Surrogate-model predictions

| Crystal | Theory | Remark | Work of separation [J/m²] |
|---|---|---|---|
| film of Ru5Si3(100) on Ca2Sn(001) | ML-r2SCAN+rVV10 | this method failed a lab check: work of separation | 2.5 |
| film of Ta(100) on PdCu3(100) | ML-r2SCAN+rVV10 | - | 4 |
| I4/mcm Hf2Si(101) on Pbam Ru5Si3(100) | ML-r2SCAN+rVV10 | - | 5 |
| film of PbSb2O6(10-12) on HfSe3(001) | ML-r2SCAN+rVV10 | - | 0.3 |
| film of MgGeAs2(001) on RuSe2(100) | ML-r2SCAN+rVV10 | - | 1.6 |
| film of Fe3Al(110) on LaInO3(001) | ML-r2SCAN+rVV10 | this method failed a lab check: work of separation | 2.7 |
| film of Ni3S2(10-11) on Ag2SiS3(001) | ML-r2SCAN+rVV10 | this method failed a lab check: work of separation | 0.6 |
| film of RuO2(100) on CuAu3(100) | ML-r2SCAN+rVV10 | - | 1.6 |
| film of Rh2P(100) on CaMg2Sb2(0001) | ML-r2SCAN+rVV10 | this method failed a lab check: work of separation | 2.4 |
| AgMg(110)/RhSi(001) interface | ML-r2SCAN+rVV10 | this method has passed no lab check, and failed one on pairs that react | 2.4 |
| film of hexagonal NbN(10-10) on BiOF(001) | ML-r2SCAN+rVV10 | this method failed a lab check: work of separation | 0.6 |
| film of Ag3PSe4(110) on RbBr(100) | ML-r2SCAN+rVV10 | - | 0.2 |
| film of TaN(11-20) (P-62m) on BaPd(010) | ML-r2SCAN+rVV10 | - | 1.6 |
| film of Co2Si(100) on ScPt(110) | ML-r2SCAN+rVV10 | - | 3.7 |
| film of Ta3B2(111) on Sn2S3(001) | ML-r2SCAN+rVV10 | this method failed a lab check: work of separation | 2.7 |
| film of InP(100) on Rh2S3(100) | ML-r2SCAN+rVV10 | - | 1.5 |
| film of SrRuO3(010) on SiS2(110) | ML-r2SCAN+rVV10 | this method failed a lab check: work of separation | 0.5 |
| film of ZrN(100) on Ca2Sn(100) | ML-r2SCAN+rVV10 | this method failed a lab check: work of separation | 1.1 |